None of the values below was calculated or measured; each is a machine-learned estimate of what the named method would yield. Some random noise has been added.

Density functional theory with ML-predicted r2SCAN puts the relaxed film-substrate work of separation for the Bi(0001)-on-Ti-ended 211 MAX-type Ti2AlN(0001) interface carrying 0.43 ML of Cl (remark: not checked against measurements) at about 1.2 J/m².
With ML-predicted r2SCAN, the relaxed work of adhesion for the K(110)/FeB-type TiSi(001) interface with 2.00 ML of Si (remark: not checked against measurements) is 1.1 J/m2.
System: the Ir(111)/baddeleyite-type HfO2(111) stack with 11.3 O atoms per square nanometre between the layers (remark: this method failed a lab check: a work of adhesion's change between two substrates); functional: ML-predicted r2SCAN+rVV10; relaxed work of separation (cost per unit area of detaching the film, with the impurity on the more favourable face): 0.8 J/m².
The short answer is that the ML-predicted r2SCAN+rVV10 work of adhesion (energy per area to part the interface into relaxed surfaces, leaving the impurity where the energy is lower) for the Sn(100)/V-ended 211 MAX-type V2AlC(0001) interface after the addition of 1.3e15 N atoms per square centimetre (remark: this method has passed no lab check, and failed one on pairs that react) is 1.3 J/m2.
With the ML-predicted r2SCAN functional, the interfacial work of separation for NiAl(110)/Si-ended Ti3SiC2(0001) (312 MAX structure) with 1.3e15 atoms/cm² of B between film and substrate (remark: not checked against measurements) works out to 1.6 J/m2.
